# Learned estimates of DFT results for possibly hypothetical materials

* SrFeGe3 (I4mm), (101) surface: ML-r2SCAN meta-GGA surface energy 0.88 J/m2
* amorphous Al65Sr31Si4 oxide: ML-r2SCAN meta-GGA (remark: a learned potential made the glass) formation energy -3.18 eV/atom